Machine-learning estimates, not calculations

## SiC (F-43m), Ru migration by the interstitial mechanism, 3C, charge +3
estimated DFT-r2SCAN results
migration barrier: 2.79 eV

## corundum alumina (R3̄c), Al-vacancy-assisted migration of Al-site Nb, charge state -1
surrogate DFT-r2SCAN results
migration barrier: 2.78 eV

## monoclinic zirconia (P2₁/c), Sᵢ migration, charge state 0
ML-estimated DFT-r2SCAN results
migration barrier: 1.74 eV

## polar orthorhombic hafnium oxide (Pca2₁), Wᵢ migration, charge state 0
ML-DFT-r2SCAN results
migration barrier: 2.16 eV

## ZrN (Fm-3m), Ag migration by the vacancy mechanism, rock-salt, on N's site, paired with a vacancy of N
ML-DFT-r2SCAN results
migration barrier: 3.71 eV

## fluorite-type cobalt disilicide (Fm3̄m), Si-vacancy-assisted migration of Si-site Cr
ML-predicted DFT-r2SCAN results
migration barrier: 1.87 eV

## zinc-blende gallium arsenide (F4̄3m), Ga-vacancy-assisted migration of Ga-site W, charge state 0
ML-DFT-r2SCAN results
migration barrier: 2.2 eV

## garnet YAG (Ia3̄d), Pdᵢ migration, charge state 0
surrogate DFT-HSE06 results
migration barrier: 0.56 eV

## BN (P63/mmc), Ge migration by the interstitial mechanism, hexagonal, charge +1
surrogate DFT-r2SCAN results
migration barrier: 0.32 eV

## β-gallium oxide (C2/m), Pᵢ migration, charge state +1
ML-DFT-r2SCAN results
migration barrier: 0.96 eV

## SnO2 (P42/mnm), Fe migration by the interstitial mechanism, rutile, charge +3
ML-estimated DFT-r2SCAN results
migration barrier: 0.64 eV

## wurtzite beryllium oxide (P6₃mc), Sbᵢ migration, charge state +1
surrogate DFT-HSE06 results
migration barrier: 1.58 eV

## ZnSe (F-43m), Be migration by the vacancy mechanism, zinc-blende, on Zn's site, paired with a vacancy of Zn, charge -2
ML-predicted DFT-r2SCAN results
migration barrier: 1.46 eV

## fluorite-type calcium fluoride (Fm3̄m), Asᵢ migration, charge state +3
surrogate DFT-r2SCAN results
migration barrier: 1.92 eV

## LiTaO3 (R3c), S migration by the vacancy mechanism, rhombohedral, on O's site, paired with a vacancy of O, charge 0
estimated DFT-HSE06 results
migration barrier: 3.56 eV

## bixbyite yttrium oxide (Ia3̄), O-vacancy-assisted migration of O-site As, charge state +1
ML-DFT-HSE06 results
migration barrier: 2.11 eV

## wurtzite zinc oxide (P6₃mc), Geᵢ migration, charge state 0
estimated DFT-r2SCAN results
migration barrier: 0.83 eV

## TiO2 (I41/amd), Te migration by the vacancy mechanism, anatase, on O's site, paired with a vacancy of O, charge +2
surrogate DFT-r2SCAN results
migration barrier: 2.38 eV

## β-silicon nitride (P6₃/m), Zrᵢ migration, charge state 0
surrogate DFT-r2SCAN results
migration barrier: 0.64 eV

## zinc-blende ZnTe (F4̄3m), Zn-vacancy-assisted migration of Zn-site C, charge state 0
ML-predicted DFT-r2SCAN results
migration barrier: 2.22 eV

## zinc-blende gallium phosphide (F4̄3m), Sbᵢ migration, charge state +2
estimated DFT-r2SCAN results
migration barrier: 1.31 eV